Cs2I6Re(111) surface (Fm-3m, No. 225), from the bulk band edges
functional: ML-hybrid DFT (HSE06)
ionization energy: 5.9 eV

F20MgMo3(111) surface (C2/m, No. 12), from the bulk band edges
functional: ML-r²SCAN+U
ionization energy: 10.5 eV

Ba2SiS4 (Pnma), (112) surface, from the bulk band edges
functional: ML-hybrid DFT (HSE06)
ionization energy: 6.1 eV

Bi4GeK4S12(13-1) surface (C2/c, No. 15), from the bulk band edges
functional: ML-hybrid DFT (HSE06)
ionization energy: 5.2 eV

GeHN(11-20) surface (P6/m, No. 175), from the bulk band edges
functional: ML-hybrid DFT (HSE06)
ionization energy: 6.4 eV

Cd2RhF8 (C2/m), (001) surface, from the bulk band edges
functional: ML-DFT (r2SCAN)
ionization energy: 8.1 eV

CuB4O7 (Cmcm), (100) surface, from the bulk band edges
functional: ML-DFT (r2SCAN)
ionization energy: 9.3 eV

Ba2MnO6Te(111) surface (Fm-3m, No. 225), from the bulk band edges
functional: ML-r²SCAN+U
ionization energy: 3.4 eV

AlGeO4Rb(010) surface (Pna2_1, No. 33), from the bulk band edges
functional: ML-hybrid DFT (HSE06)
ionization energy: 7.7 eV

CrAsO4 (C2/m), (110) surface, from the bulk band edges
functional: ML-r²SCAN+U
ionization energy: 6.8 eV

BiInMn2O6(11-23) surface (R3, No. 146), from the bulk band edges
functional: ML-hybrid DFT (HSE06)
ionization energy: 5.4 eV

AlCl4Rb(010) surface (P2_1/c, No. 14), from the bulk band edges
functional: ML-hybrid DFT (HSE06)
ionization energy: 8.5 eV